MgO3Sn (R-3), Zn_Sn / an ML model of the study of a defect (r2SCAN, against HSE06's band edges, with one trapped carrier's self-interaction removed) (remark: further charges may be stable) / defect's formation energy in mid-gap, under the growth that favours it: 2.67 eV
Ge5O12Pb (P2), Pb_i, under the most favorable growth conditions for the defect / ML-r2SCAN with HSE06 band edges (remark: further charges may be stable) / formation energy with Fermi level in mid gap: 2.77 eV
MgGeSb2 (I-42d), Ni on Mg's site, in the growth that favours it most / ML-r2SCAN+rVV10 with HSE06 band edges (remark: further charges may be stable) / formation energy with Fermi level in mid gap: 1.56 eV
Al7P8Y (Cm), Fe_Al / an ML model of the study of a defect (r2SCAN, against HSE06's band edges) (remark: further charges may be stable) / defect's formation energy in mid-gap, under the growth that favours it: 1.49 eV
AlAs2Ga (P-4m2), Si_Al, under the most favorable growth conditions for the defect / ML-r2SCAN with HSE06 band edges (remark: further charges may be stable) / formation energy with Fermi level in mid gap: 0.32 eV
BrO4WY (P-1), V_O, under the most favorable growth conditions for the defect / ML-r2SCAN with HSE06 band edges (remark: further charges may be stable) / formation energy with Fermi level in mid gap: 2.26 eV
Lu5Si9N17 (P41212), P on Si's site, in the growth that favours it most / ML-r2SCAN with HSE06 band edges (remark: further charges may be stable) / formation energy with Fermi level in mid gap: 0.28 eV
La4SiO8 (I-4), Al on Si's site, in the growth that favours it most / ML-r2SCAN with HSE06 band edges (remark: further charges may be stable) / formation energy with Fermi level in mid gap: -0.82 eV